Machine-learning estimates for real and hypothetical materials

Sr2ZrO4 (space group Pnma), neutral zirconium vacancy (V_Zr), Zr-rich
functional: ML-r2SCAN
E_f: 14.7 eV

YHf2As4 (space group Cmcm), neutral As vacancy, As-rich
functional: ML-r2SCAN
E_f: 1.8 eV

HfGe2O6 (space group P42/mnm), neutral oxygen vacancy (V_O), O-rich
functional: ML-r2SCAN
E_f: 5.0 eV

SrCa2O3 (space group Pcca), neutral calcium vacancy (V_Ca), Ca-rich
functional: ML-r2SCAN+rVV10
E_f: 8.7 eV

ZrRhAs (space group F-43m), neutral arsenic vacancy (V_As), As-rich
functional: ML-r2SCAN
E_f: 4.8 eV

Sr3NiSnO6 (space group R-3c), neutral Ni vacancy, Ni-rich
functional: ML-r2SCAN+U
E_f: 3.9 eV

In2TeS2 (space group I41md), neutral tellurium vacancy (V_Te), Te-rich
functional: ML-r2SCAN+rVV10
E_f: 1.8 eV

Li4ScCr3Si4O16 (space group P2), neutral oxygen vacancy (V_O), O-rich
functional: ML-r2SCAN+U
E_f: 5.7 eV

Ba10Ca9Mg6Si10N30 (space group P21), neutral silicon vacancy (V_Si), Si-rich
functional: ML-r2SCAN
E_f: 6.9 eV

C2H3N (space group P21/c), neutral N vacancy, N-rich
functional: ML-r2SCAN
E_f: 2.4 eV

Mo6Zn3InN2 (space group R32), neutral nitrogen vacancy (V_N), N-rich
functional: ML-r2SCAN
E_f: 1.5 eV

Hf2PbN (space group P63/mmc), neutral nitrogen vacancy (V_N), N-rich
functional: ML-r2SCAN
E_f: 3.7 eV

Ni2Mn3 (space group I4/mmm), neutral manganese vacancy (V_Mn), Mn-rich
functional: ML-r2SCAN
E_f: 1.7 eV

Ba2YFe3O8 (space group P4/mmm), neutral oxygen vacancy (V_O), O-rich
functional: ML-r2SCAN
E_f: 3.7 eV

Y2MnSi2 (space group C2/m), neutral manganese vacancy (V_Mn), Mn-rich
functional: ML-r2SCAN
E_f: 1.5 eV

Ca8IrIn2 (space group C2/m), neutral In vacancy, In-rich
functional: ML-r2SCAN
E_f: 1.8 eV

Ba4P6ON12 (space group I-43m), neutral barium vacancy (V_Ba), Ba-rich
functional: ML-r2SCAN
E_f: 7.6 eV

LaMg6Sn4 (space group P-6m2), neutral tin vacancy (V_Sn), Sn-rich
functional: ML-r2SCAN
E_f: 0.9 eV

BeCd4Te5 (space group I-4), neutral Te vacancy, Te-rich
functional: ML-HSE06
E_f: 2.7 eV

Ca2Cu2Al15 (space group R-3m), neutral Cu vacancy, Cu-rich
functional: ML-r2SCAN
E_f: 0.6 eV

Nb2NaN (space group R-3m), neutral N vacancy, N-rich
functional: ML-r2SCAN
E_f: 3.8 eV

Li2CdSnS4 (space group I-42m), neutral lithium vacancy (V_Li), Li-rich
functional: ML-r2SCAN
E_f: 4.0 eV

BaCuN (space group P42/mmc), neutral nitrogen vacancy (V_N), N-rich
functional: ML-r2SCAN
E_f: 2.1 eV

Hf2Sc3Mn2FeC4 (space group Cmmm), neutral C vacancy, C-rich
functional: ML-r2SCAN
E_f: 1.5 eV

HfTa2GeB3 (space group I4mm), neutral hafnium vacancy (V_Hf), Hf-rich
functional: ML-r2SCAN
E_f: 4.1 eV

PbSc3Te2 (space group Immm), neutral lead vacancy (V_Pb), Pb-rich
functional: ML-r2SCAN
E_f: 2.5 eV

ZnNiBi (space group F-43m), neutral bismuth vacancy (V_Bi), Bi-rich
functional: ML-r2SCAN
E_f: 2.1 eV

Sc2Si4Sn2TeO14 (space group Fdd2), neutral O vacancy, O-rich
functional: ML-HSE06
E_f: 3.9 eV

Zn2Be7S8 (space group P-4m2), neutral zinc vacancy (V_Zn), Zn-rich
functional: ML-r2SCAN
E_f: 0.3 eV

CsSn2Cl5 (space group I4/mcm), neutral Cl vacancy, Cl-rich
functional: ML-r2SCAN+rVV10
E_f: 3.3 eV

La8PTe4S3 (space group R-3m), neutral sulfur vacancy (V_S), S-rich
functional: ML-r2SCAN+rVV10
E_f: 5.5 eV

Pb2Bi2Ti5 (space group P21), neutral titanium vacancy (V_Ti), Ti-rich
functional: ML-r2SCAN+rVV10
E_f: 0.7 eV